Values estimated by a neural network (not calculations):

When MnTi2N2 [P4/nmm] is calculated with ML-r2SCAN, the bulk elastic modulus is 211 GPa.

We ran ML-r2SCAN on CaZn2 [P63/mmc] and found that its bulk elastic modulus is 53 GPa.

We ran ML-r2SCAN on Y3Sc2In2Ga3As10 [C2/m] and found that its bulk elastic modulus is 74 GPa.

We ran ML-r2SCAN on Nb2MoTe4 [P21/m] and found that its bulk elastic modulus is 55 GPa.

When Cd2Be2SeO3 [Pmn21] is calculated with ML-r2SCAN, the bulk elastic modulus is 120 GPa.

We ran ML-r2SCAN+rVV10 on C10H18MnN2O8 [P21/c] and found that its bulk elastic modulus is 21.8 GPa.

When Na16Ba6N [R3m] is calculated with ML-r2SCAN, the bulk elastic modulus is 8.5 GPa.

We ran ML-r2SCAN on BiGeTe3 [R-3] and found that its bulk elastic modulus is 16.2 GPa.